Q: What does ML-r2SCAN give for Mg<sub>10</sub>Ga<sub>5</sub>Fe<sub>3</sub>Ni<sub>2</sub>Mo<sub>10</sub>O<sub>40</sub> (Pmma)?
A: The E<sub>coh</sub> per atom is 5.38 eV/atom.

Task: estimate the ML-r2SCAN result for Na<sub>2</sub>FePdSi<sub>4</sub> (Amm2).
Answer: E<sub>coh</sub> per atom 3.84 eV/atom

Q: What does ML-r2SCAN+rVV10 give for SiGe<sub>2</sub>Se<sub>6</sub> (P2<sub>1</sub>/m)?
A: The E<sub>coh</sub> per atom is 3.56 eV/atom.

Task: estimate the ML-r2SCAN result for Sc<sub>6</sub>O<sub>3</sub>N<sub>4</sub> (Fdd2).
Answer: E<sub>coh</sub> per atom 6.75 eV/atom

Q: What does ML-r2SCAN give for BaSiP<sub>2</sub> (C2/c)?
A: The E<sub>coh</sub> per atom is 4.27 eV/atom.

Q: What does ML-r2SCAN give for SrYRh<sub>4</sub>Sn<sub>4</sub> (P4/mmm)?
A: The E<sub>coh</sub> per atom is 4.72 eV/atom.

Task: estimate the ML-r2SCAN result for Al<sub>2</sub>Rh<sub>5</sub>PtB<sub>2</sub> (P4/mbm).
Answer: E<sub>coh</sub> per atom 5.89 eV/atom

Q: What does ML-r2SCAN+rVV10 give for LiC<sub>10</sub>N<sub>2</sub>H<sub>6</sub>I<sub>4</sub>F<sub>2</sub> (P-1)?
A: The E<sub>coh</sub> per atom is 4.61 eV/atom.